ML estimates for real and hypothetical materials (not simulated directly):

* W₃Pr₂O₁₂ in Pbcn, no. 60: ML-r2SCAN meta-GGA ε_elec from r2SCAN 2.71
* CuSc₃CsPO₅ in P1̄, no. 2: ML-r2SCAN and r2SCAN+rVV10 electronic contribution to the dielectric constant 4.90
* BaBe6Ga2Te4Se6 in Cmc21: ML-r2SCAN meta-GGA ε_elec from r2SCAN 6.57
* Cs₃B₁₂H₁₂Br in R3̄m, no. 166: ML-r2SCAN meta-GGA electronic contribution to the dielectric constant 2.85
* Ag₄LiNa₂KI₈ in P1̄, no. 2: ML-r2SCAN and r2SCAN+rVV10 electronic contribution to the dielectric constant 3.96
* ZnMg₂S₃ in Cc, no. 9: ML-HSEsol electronic contribution to the dielectric constant 4.18
* AlMnKO₄ in P2/m, no. 10: ML-r2SCAN and HSE06 electronic contribution to the dielectric constant 3.62
* AlRbTe₂ in I4/mcm, no. 140: ML-HSE06 hybrid DFT electronic contribution to the dielectric constant 5.32
* HfSrNaSbO₆ in F4̄3m, no. 216: ML-r2SCAN meta-GGA ε_elec from r2SCAN 3.77
* Pt₄Pd₄BeMgS₁₀ in P1̄, no. 2: ML-r2SCAN meta-GGA electronic contribution to the dielectric constant 13.8
* SrRhP₂O₈ in P1̄, no. 2: ML-HSE06 hybrid DFT electronic contribution to the dielectric constant 4.19
* Zn₄MgSe₅ in I4̄, no. 82: ML-r2SCAN meta-GGA ε_elec from r2SCAN 5.88
* MgThHf₂Sr₂N₆ in Cm, no. 8: ML-HSE06 hybrid DFT electronic contribution to the dielectric constant 6.69
* AuCoF₆ in P1̄, no. 2: ML-r2SCAN+U+rVV10 and HSE06 electronic contribution to the dielectric constant 3.03
* Zn₃TeSe₂ in Imm2, no. 44: ML-r2SCAN meta-GGA ε_elec from r2SCAN 6.94
* NaFeSe₂O₆ in Pmn2₁, no. 31: ML-HSE06 hybrid DFT electronic contribution to the dielectric constant 3.63
* BiAc₃Te₃ in R3c, no. 161: ML-r2SCAN meta-GGA electronic contribution to the dielectric constant 11.2
* Sr₁₅GeAs₁₄Ru₃ in R3, no. 146: ML-HSE06 hybrid DFT electronic contribution to the dielectric constant 9.9
* Ru₃Bi₄O₁₂ in I4̄, no. 82: ML-HSE06 hybrid DFT electronic contribution to the dielectric constant 9.6
* BaYMnSe4 in P-1: ML-r2SCAN and r2SCAN+rVV10 electronic contribution to the dielectric constant 8.1
* quadruple perovskite Fe₄Cu₃LaO₁₂: ML-HSE06 hybrid DFT electronic contribution to the dielectric constant 7.60
* MnC₂O₄·3H₂O in P1̄, no. 2: ML-r2SCAN and r2SCAN+rVV10 electronic contribution to the dielectric constant 2.53
* RbCrP2Se7 in C2: ML-r2SCAN meta-GGA ε_elec from r2SCAN 6.12
* NiFeP₆ in Pna2₁, no. 33: ML-r2SCAN meta-GGA electronic contribution to the dielectric constant 20.4